tetragonal GaCd2AgTe4 [I-42m, #121] by ML-r2SCAN and r2SCAN+rVV10 → ε_inf 8.6
CdTi4(AsO4)6 [P-1] by ML-DFT-r2SCAN → electronic contribution to the dielectric constant from r2SCAN 3.85
trigonal Rh3FeCd2O8 [P3m1, #156] by ML-DFT-HSE06 → ε_inf 5.96
cubic PdLaSb [F-43m, #216] by ML-DFT-HSE06 → ε_inf 15.4
monoclinic HoSbO4 [P2/c, #13] by ML-DFT-r2SCAN → ε_inf 4.00
monoclinic HfSe2O6 [P21/c, #14] by ML-DFT-r2SCAN → electronic contribution to the dielectric constant from r2SCAN 3.45
triclinic Na3Fr3Te2H2O8 [P1, #1] by ML-r2SCAN and r2SCAN+rVV10 → ε_inf 2.93
tetragonal SiAs2S5 [P-421m, #113] by ML-DFT-r2SCAN → electronic contribution to the dielectric constant from r2SCAN 5.15
tetragonal ScLiSe2 [I-42d, #122] by ML-r2SCAN and r2SCAN+rVV10 → ε_inf 4.60
K6VAs6P2O24 [P1] by ML-r2SCAN+U and HSE06 → ε_inf 2.52
orthorhombic GaNaSe2 [Pna21, #33] by ML-DFT-r2SCAN → electronic contribution to the dielectric constant from r2SCAN 4.83
trigonal CrCoNaF6 [P-31c, #163] by ML-r2SCAN+U and HSE06 → ε_inf 2.15